Estimates for ideal, clean interfaces

I41/a SrZnF4(001) on P63mc GaN(10-10) by estimated r²SCAN+rVV10 -> W_sep 1.37 J/m^2
PaAs(100) (Fm-3m) on a Cu3Ge(001) (Pmmn) substrate by estimated r²SCAN+rVV10 -> W_sep 2.08 J/m^2
Bi2O2Se(101) (I4/mmm) on a NdPO4(010) (P21/c) substrate by estimated r²SCAN+rVV10 -> W_sep 0.48 J/m^2
Ti(10-11) (P63/mmc) on a Sr3Ti2O7(001) (I4/mmm) substrate by estimated r²SCAN+rVV10 (remark: this method failed a lab check: work of separation) -> W_sep 2.07 J/m^2
TiTc(111) (Pm-3m) on a Cu(100) (Fm-3m) substrate by estimated r²SCAN+rVV10 -> W_sep 3.37 J/m^2
Y5Ge3(10-10) (P63/mcm) on a LiZn(100) (Fd-3m) substrate by estimated r²SCAN+rVV10 -> W_sep 1.61 J/m^2
V2AlC(0001) (P63/mmc) on a Ni3P(101) (I-4) substrate by estimated r²SCAN+rVV10 -> W_sep 4.75 J/m^2
I4/mcm Ta2B(101) on R-3m PtCoO2(0001) by estimated r²SCAN+rVV10 -> W_sep 6.51 J/m^2
AgScO2(0001) (R-3m) on a ScCl3(0001) (R-3) substrate by estimated r²SCAN+rVV10 -> W_sep 0.48 J/m^2
Fd-3m Bi2Ir2O7(100) on Fm-3m KBr(100) by estimated r²SCAN+rVV10 (remark: this method failed a lab check: work of separation) -> W_sep 0.35 J/m^2
Ti3InN(111) (Pm-3m) on an InS(101) (Pnnm) substrate by estimated r²SCAN+rVV10 (remark: this method failed a lab check: work of separation) -> W_sep 2.71 J/m^2
MgSe2(110) (Pa-3) on an YPtSb(110) (F-43m) substrate by estimated r²SCAN+rVV10 -> W_sep 1.65 J/m^2
Ca4As2O(001) (I4/mmm) on an OsAs2(101) (Pnnm) substrate by estimated r²SCAN+rVV10 -> W_sep 1.23 J/m^2
Pm-3m NiAl(111) on P21/m MoTe2(001) by estimated r²SCAN+rVV10 -> W_sep 1.26 J/m^2
Pd4Se(100) (P-421c) on a Sc2Se3(001) (Fddd) substrate by estimated r²SCAN+rVV10 (remark: this method failed a lab check: work of separation) -> W_sep 1.67 J/m^2
4H SiC(11-20) on Pna21 CdP2(100) by estimated r²SCAN+rVV10 -> W_sep 1.13 J/m^2
Fm-3m TaN(100) on P-3m1 MgI2(01-11) by estimated r²SCAN+rVV10 (remark: this method failed a lab check: work of separation) -> W_sep 0.57 J/m^2
CuI(110) (F-43m) on a RbPrSe2(0001) (R-3m) substrate by estimated r²SCAN+rVV10 -> W_sep 0.3 J/m^2
HfN(100) (Fm-3m) on a TaN(11-20) (P-62m) substrate by estimated r²SCAN+rVV10 -> W_sep 3.21 J/m^2
Im-3m Mo(100) on Fm-3m Yb(100) by estimated r²SCAN+rVV10 -> W_sep 2.35 J/m^2
CoB(210) (Pnma) on a Pb2ZrTiO6(110) (I4mm) [perovskite (100)] substrate by estimated r²SCAN+rVV10 (remark: this method failed a lab check: work of separation) -> W_sep 1.45 J/m^2
ScPdSb(110) (F-43m) on an As2Se3(010) (P21/c) substrate by estimated r²SCAN+rVV10 -> W_sep 0.99 J/m^2
MgTe2(100) (Pa-3) on a Sr4P2O(001) (I4/mmm) substrate by estimated r²SCAN+rVV10 -> W_sep 1.55 J/m^2
InSbS3(001) (Pnma) on a KI(110) (Fm-3m) substrate by estimated r²SCAN+rVV10 -> W_sep 0.26 J/m^2
NbGa3(001) (I4/mmm) on a Pd3B(001) (Pnma) substrate by estimated r²SCAN+rVV10 -> W_sep 2.94 J/m^2
Fm-3m Al(100) on Imm2 Cu2GeTe3(010) by estimated r²SCAN+rVV10 -> W_sep 0.98 J/m^2
YMg(100) (Pm-3m) on a ZnAl2Te4(100) (I-4) substrate by estimated r²SCAN+rVV10 (remark: this method failed a lab check: work of separation) -> W_sep 1.82 J/m^2
BaB2Se6(001) (Cmce) on a GaAs(110) (F-43m) substrate by estimated r²SCAN+rVV10 -> W_sep 0.27 J/m^2
Fm-3m ScSe(100) on Fm-3m RbCl(110) by estimated r²SCAN+rVV10 (remark: this method failed a lab check: work of separation) -> W_sep 0.29 J/m^2
Al(001) on CaTiO3(001) (orthorhombic perovskite structure) by estimated r²SCAN+rVV10 (remark: this method failed a lab check: a work of adhesion's change between two substrates) -> W_sep 1.1 J/m^2
Pbcn V2C(010) on Pm-3m TiTc(110) by estimated r²SCAN+rVV10 -> W_sep 5 J/m^2
Pnma Ni2Si(001) on P2/c MgWO4(110) by estimated r²SCAN+rVV10 (remark: this method failed a lab check: work of separation) -> W_sep 1.21 J/m^2